compound & space group & functional & electron polaron coupling constant α \\
\hline
LaNaP2 & Pmn21 & ML-r2SCAN+rVV10 and r2SCAN & 0.89 \\
Rb2Ca2(CO3)3 & P-1 & ML-r2SCAN & 4.2 \\
Ag$_{3}$Y$_{3}$Ba$_{3}$Te$_{9}$P$_{8}$Se$_{6}$ & P2$_{1}$/c, no. 14 & ML-r2SCAN+rVV10 and r2SCAN & 1.07 \\
RaSr3Ca2Al4N8 & P1 & ML-r2SCAN & 1.63 \\
PdSrTeO$_{6}$ & Im-3m, no. 229 & ML-r2SCAN & 2.88 \\
PtNaAsS$_{4}$ & I4/mcm, no. 140 & ML-r2SCAN & 1.21 \\
As$_{4}$Te$_{3}$S$_{3}$ & Pmc2$_{1}$, no. 26 & ML-r2SCAN+rVV10 and r2SCAN & 0.64 \\
HfCs$_{3}$F$_{7}$ & P4/mbm, no. 127 & ML-r2SCAN & 5.5 \\
AlGaS$_{3}$ & P-4n2, no. 118 & ML-r2SCAN+rVV10 and r2SCAN & 0.86 \\
MgSr$_{2}$C$_{2}$O$_{7}$ & P3m1, no. 156 & ML-r2SCAN & 4.4 \\
BaSc2Se4 & Pnma & ML-r2SCAN & 1.33 \\
Li$_{4}$Si$_{2}$As$_{4}$PdSe$_{14}$ & Pnma, no. 62 & ML-r2SCAN & 1.20 \\
Be$_{3}$Ac$_{4}$O$_{9}$ & R32, no. 155 & ML-r2SCAN & 2.68 \\
PtN4 & Cc & ML-r2SCAN+rVV10 and r2SCAN & 0.278 \\
La$_{2}$Sr$_{2}$O$_{7}$ & Imma, no. 74 & ML-r2SCAN & 4.1 \\
Li4SiS4 & Pnma & ML-r2SCAN & 2.30 \\
KGeON & Pca2$_{1}$, no. 29 & ML-r2SCAN & 1.74 \\
FrMgZn$_{2}$B$_{2}$O$_{6}$F & P-31c, no. 163 & ML-r2SCAN & 2.67 \\
AlMg$_{3}$N$_{3}$ & P4/mmm, no. 123 & ML-r2SCAN & 0.96 \\
Zn$_{2}$Ba$_{2}$As$_{2}$O & C2/m, no. 12 & ML-r2SCAN & 0.93 \\
Zr$_{5}$Ca$_{2}$N$_{8}$ & Cc, no. 9 & ML-r2SCAN & 1.19 \\
TaLaSr$_{2}$N$_{4}$ & Pmn2$_{1}$, no. 31 & ML-r2SCAN & 1.69 \\
LuBaBO$_{4}$ & Cm, no. 8 & ML-r2SCAN & 3.01 \\
ordered Cs$_{0.5}$Rb$_{0.5}$SbSe$_2$ & P2$_1$/m & ML-r2SCAN+rVV10 and r2SCAN & 2.18 \\
CN & P6$_{3}$/mmc, no. 194 & ML-r2SCAN & 0.366 \\
KYbP2O7 & P21/c & ML-r2SCAN & 15.3 \\
Sr2SbAlS5 & Cmc21 & ML-r2SCAN & 2.74 \\
Mn$_{2}$AsTe & I4/mmm, no. 139 & ML-r2SCAN & 0.57 \\
Ga$_{2}$CaBa$_{9}$O$_{23}$ & Pnma, no. 62 & ML-r2SCAN & 5.3 \\
Zn$_{4}$CdS$_{5}$ & P3m1, no. 156 & ML-r2SCAN+rVV10 and r2SCAN & 0.55 \\
Ca$_{10}$Sr$_{2}$Ba$_{3}$Sb$_{10}$ & P-1, no. 2 & ML-r2SCAN+rVV10 and r2SCAN & 1.48 \\
Ta$_{2}$Lu$_{4}$O$_{11}$ & P-1, no. 2 & ML-r2SCAN & 5.5 \\